# Approximate values from a learned model for known or invented materials

## Ta₄As₂CAu (No. 164)
ML-r²SCAN results
C13: 162 GPa

## intermetallic La₃Ni₃Mn (No. 189)
ML-r²SCAN results
C13: 46 GPa

## Ni₄Fe₄P₆SeO₂₈ (No. 5)
ML-r2SCAN+U results
C13: 103 GPa

## La₆IrSb₂ (lanthanum iridium antimonide) (No. 189)
ML-r2SCAN+rVV10 results
C13: 37 GPa

## InBa₃IO₆ (No. 167)
ML-r2SCAN+U results
C13: 48 GPa

## intermetallic RuW₂Zn₂ (No. 166)
ML-r²SCAN results
C13: 130 GPa

## intermetallic Mg₄HfIn₇ (No. 164)
ML-r²SCAN results
C13: 40 GPa

## NaSb3F10 (P63)
ML-r²SCAN results
C13: 12 GPa

## GeSeS (Pmm2)
ML-r2SCAN+rVV10 results
C13: 8 GPa

## La₂Si₂O₇ (No. 12)
ML-r²SCAN results
C13: 92 GPa

## MgTi2CdNiO7 (P-1)
ML-r²SCAN results
C13: 112 GPa

## La₈As₃Te₄S (No. 166)
ML-r2SCAN+rVV10 results
C13: 51 GPa